Values estimated by a neural network for real and hypothetical materials:

[ML-r2SCAN+rVV10] (10-12)-oriented Au2Hf3Sb surface in P-62m: E_surf = 1.66 J/m^2